Learned estimates of DFT results for possibly hypothetical materials (not simulated directly):

- CaScAu2 [P4/mmm]: ML-r²SCAN B/G ratio 2.7
- Ta7Mo [Cmmm]: ML-r²SCAN B/G ratio 3.2
- Sr5Mn3O12F [P63/m]: ML-r²SCAN+U B/G ratio 2.1
- Co5P3 [C2/c]: ML-r²SCAN B/G ratio 2.1